Calculated results with some random noise added

- 4H-SiC, Si on the C sublattice adjacent to the F-on-C substitution: approximate HSE06 binding energy (positive if they attract) (F_C(+3) + Si_C(0) → F_C–Si_C(+3)) 0.13 eV
- monoclinic HfO2 (P21/c), nearest-neighbor pair of a silicon atom occupying a hafnium site and lutetium substituting for hafnium: approximate HSE06 (remark: some electrons of Lu_Hf–Si_Hf(-3) may be the host's own; some electrons of Si_Hf(-2) may be the host's own) equilibrium binding energy at the conduction band's bottom -0.35 eV
- monoclinic ZrO2, complex of one Al atom in place of a host Zr atom and Hf on the Zr sublattice at nearest-neighbour separation: approximate HSE06 stabilization energy of the pair in Al_Zr(0) + Hf_Zr(0) → Al_Zr–Hf_Zr(0) -0.01 eV
- wurtzite AlN, B at a site normally held by Al next to substitutional Li on the Al site: approximate HSE06 binding energy for all-neutral constituents 0.6 eV
- hexagonal BN, single B vacancy directly beside a single Al atom replacing B: approximate HSE06 (remark: Al_B–v_B(0) has rearranged away from the named sites; v_B can rearrange into a lower defect) binding energy for Al_B(0) + v_B(0) → Al_B–v_B(0) 2.63 eV
- Hf0.5Zr0.5O2 in hafnia's polar orthorhombic form, with Hf and Zr in alternate (001) planes, complex of Y at a Hf site and Y replacing a Hf atom: approximate HSE06 (remark: the host may rearrange around Y_Hf–Y_Hf(+1); the host may rearrange around Y_Hf(+1)) association energy for Y_Hf(0) + Y_Hf(+1) → Y_Hf–Y_Hf(+1) 0.12 eV
- crystalline InGaZnO4, with Ga and Zn ordered in rows, H interstitial next to an extra, interstitial H atom: approximate HSE06 binding energy when E_F lies at the conduction band's bottom -0.5 eV